| Crystal | Symmetry | Method | Remark | Result |
|---|---|---|---|---|
| Rb4NaSn8SBr3Cl16 | P1 | ML-HSEsol | - | estimated electronic band gap 3.27 eV |
| amorphous SiO2-Y2O3 (molar ratio 90.7:9.3) | - | ML-r2SCAN with HSE06's shift | a learned potential made the glass; this method failed a lab check | estimated optical band gap (Tauc) 6.68 eV |
| Cu8GaSi7O8N8 | Cm | ML-DFT-r2SCAN | - | clamped-ion permittivity ε_∞ computed with the r2SCAN functional 4.82 |
| LiPtO2 | Pna2_1 | ML-r2SCAN+U | - | electron effective mass 3.1 m_e |